Rough figures, taken from calculations and perturbed at random

compound & case & functional & reaction energy gain for Si_Al(+1) + H_i(-1) → Si_Al–H_i(0) [eV] \\
\hline
α-Al2O3 & Si_Al-H_i complex & approximate HSE06 & 0.55 \\